Please note that all values here are machine-learned estimates of the indicated method's results, not actual calculations or measurements. Some random noise has been added.

Our estimated HSE06 estimate of the interstitial trapping energy (energy before capture minus energy after, neutral charge states throughout) for an interstitial Hf atom held at the vacancy-dopant cluster Ge4V in Si (Fd-3m) is about 2.8 eV.
Applied to a defect pair in germanium with one Co atom in an interstitial position next to a single N interstitial, estimated HSE06 gives the binding energy (cost of moving the two defects far apart, all species neutral) as 2.2 eV.
For substitutional Ag on the Si site in the first coordination shell of the In_Ge substitutional defect in SiGe, the complex binding energy (sum of the two neutral formation energies minus that of the neutral pair) expected from estimated HSE06 is 0.73 eV.
Estimated HSE06 interstitial trapping energy for Ge (Fd-3m) containing the Li interstitial attached to the vacancy-dopant cluster BV (remark: all defects neutral): 2.2 eV.
